Output of a DFT surrogate for materials that may not exist (not first-principles results)

Formula	Symmetry	Case	Functional	Remark	Result
Hf5Sn3O	P63/mcm	-	ML-r2SCAN meta-GGA	-	shear modulus 72 GPa
YZn3	Cmcm	-	ML-r2SCAN meta-GGA	-	resistivity at 300 K 25.7 μΩ cm
SnSi3O8	P3221	Cl on O's site, in the growth that favours it most	ML-r²SCAN with HSE06 band edges	further charges may be stable	formation energy with Fermi level in mid gap 1.57 eV
amorphous Ge35Si9Te39Se17	-	-	an ML model of a learned potential	-	density 4.79 g/cm³
LaNi(CO3)(OH)	P63/m	-	ML-r²SCAN+rVV10	-	bulk modulus 103 GPa
Zr2La	P63/mmc	-	ML-r²SCAN+D4	-	shear modulus 28.3 GPa
TlBa gate on amorphous SiO2	-	-	ML-r2SCAN meta-GGA	a learned potential made the glass	unrelaxed work of separation 1.83 J/m²
CaGa2As2	R-3m	Mg substitutional on As, in the growth that favours it most	ML-r²SCAN with HSE06 band edges	further charges may be stable	formation energy with Fermi level in mid gap 1.53 eV
MgP2	P43212	Ga on P's site	ML-r²SCAN with HSE06 band edges	further charges may be stable	transition level above valence band (0/-1) 1.42 eV
GeSSe	P2/m	-	ML-r²SCAN+rVV10	-	estimated band gap 0.59 eV
crystalline Ru3Rh gate on amorphous ZrO2, interfacial oxygen 7 nm⁻²	-	-	ML-r2SCAN meta-GGA	a learned potential made the glass	unrelaxed work of separation 1.62 J/m²
Y4Cd3In3Ag3Te15(110) surface	Cc	-	ML-r²SCAN+rVV10	-	surface energy 0.46 J/m²